# Properties predicted by machine learning for materials that may not exist (not calculations)

Calculations on amorphous Si38Al33B29 oxynitride with 17% N with ML-r²SCAN with HSE06's shift (remark: a learned potential made the glass; this method failed a lab check) yield an estimated E_Tauc of 5.88 eV.